yttrium carbonate in I213, no. 199 | ML-r²SCAN | vibrational frequency with the highest IR intensity: 1499 cm⁻¹
potassium lithium manganese chloride (K3LiMnCl6) in R-3c, no. 167 | ML-r²SCAN+U+rVV10 and HSE06 | vibrational frequency with the highest IR intensity: 208 cm⁻¹
AgBaGdS2Se in Cmcm, no. 63 | ML-r²SCAN+rVV10 and r²SCAN | vibrational frequency with the highest IR intensity: 152 cm⁻¹
bismuth zirconium oxide (Bi2ZrO5) in Cmc21, no. 36 | ML-r²SCAN | vibrational frequency with the highest IR intensity: 371 cm⁻¹
strontium mercury oxide (Sr4Hg4O11) in Cmmm, no. 65 | ML-r²SCAN+U and PBEsol+U | vibrational frequency with the highest IR intensity: 429 cm⁻¹
strontium gadolinium calcium oxide (SrGd2CaO5) in Immm, no. 71 | ML-r²SCAN+U and HSE06 | vibrational frequency with the highest IR intensity: 249 cm⁻¹
thallium sodium manganese bromide (Tl3NaMnBr6) in R-3c, no. 167 | ML-r²SCAN+U+rVV10 and HSE06 | vibrational frequency with the highest IR intensity: 115 cm⁻¹
La3Y2Bi3O12 in P213 | ML-r²SCAN | vibrational frequency with the highest IR intensity: 309 cm⁻¹
BaCaCdSTe2 in Cmcm, no. 63 | ML-r²SCAN+rVV10 and r²SCAN | vibrational frequency with the highest IR intensity: 177 cm⁻¹
calcium tin nitride (Ca2Sn5N8) in Cc, no. 9 | ML-r²SCAN | vibrational frequency with the highest IR intensity: 500 cm⁻¹
Ca2(BF4)F3 in Pnma | ML-r²SCAN+rVV10 and r²SCAN | vibrational frequency with the highest IR intensity: 970 cm⁻¹
Ce2CoMnO6 in R-3 | ML-PBEsol+U | vibrational frequency with the highest IR intensity: 379 cm⁻¹
scandium indium oxide (ScInO3) in P63/mmc, no. 194 | ML-r²SCAN | vibrational frequency with the highest IR intensity: 317 cm⁻¹
copper lead fluoride (CuPbF6) in P-1, no. 2 | ML-PBEsol+U | vibrational frequency with the highest IR intensity: 479 cm⁻¹
BiCuAs2Se6 in R-3 | ML-r²SCAN+rVV10 and r²SCAN | vibrational frequency with the highest IR intensity: 176 cm⁻¹
Nb3O24P6Sc in R3, no. 146 | ML-r²SCAN | vibrational frequency with the highest IR intensity: 952 cm⁻¹